Values estimated by a neural network (not first-principles results).

[ML-DD-RSH-CAM] Bi(HTeO3)(TeO3) in Cc, Cl on O's site (remark: further charges may be stable): transition level above valence band (0/-1) = 3.32 eV
[ML-DFT-HSE06] Al4 O8 Si1 in C2/m, F at the O position (FO) (remark: further charges may be stable): transition level above valence band (0/-1) = 6.07 eV
[ML-r2SCAN with HSE06 band edges] Cu2B2TeS3 in C2, Cu vacancy (remark: further charges may be stable): transition level above valence band (0/-1) = 0.04 eV
[ML-DFT-HSE06] AlVO4 in I-4, Si on V's site (remark: further charges may be stable): transition level above valence band (0/-1) = 1.47 eV
[ML-DD-RSH-CAM] P2 Zn1 in C2/c, P monovacancy (VP) (remark: further charges may be stable): transition level above valence band (0/-1) = 1.05 eV
[ML-DFT-HSE06] Ta2Pt3Se8 in Pbam, As on Se's site (remark: further charges may be stable): transition level above valence band (0/-1) = 0.45 eV
[ML-r2SCAN with HSE06 band edges] F2 H4 N1 Rb1 in Pnma, F self-interstitial (Fᵢ) (remark: further charges may be stable): transition level above valence band (0/-1) = 3.01 eV
[ML-r2SCAN with HSE06 band edges] trigonal LaF₃, La self-interstitial (Laᵢ) (remark: further charges may be stable): transition level above valence band (0/-1) = 8.23 eV
[ML-DD-RSH-CAM] Al1 Br3 in P3̄1m, Ge at the Al position (GeAl) (remark: further charges may be stable): transition level above valence band (0/-1) = 3.30 eV
[ML-DFT-HSE06] YScSe3 in C2/m, Mg on Sc's site (remark: further charges may be stable): transition level above valence band (0/-1) = 0.00 eV
[ML-DFT-HSE06] Ga1 O4 P1 in P3₁21, Mg at the Ga position (MgGa) (remark: further charges may be stable): transition level above valence band (0/-1) = 1.10 eV
[ML-r2SCAN with HSE06 band edges] Li3Nb6Si3As3S7 in R-3, C on As's site (remark: further charges may be stable): transition level above valence band (0/-1) = 0.14 eV